Machine-learning estimates, not calculations

θ-Al2O3 (space group C2/m, no. 12), Co in an interstitial position complexed with C in an interstitial position by surrogate HSE06 (remark: shallow levels aren't counted) => (5+/4+) level relative to the valence band maximum 0.04 eV
HfO2 (space group Pca2_1, no. 29), H in an interstitial position complexed with Cu in an interstitial position by ML-HSE06 (remark: shallow levels aren't counted) => (3+/2+) level relative to the valence band maximum 2.04 eV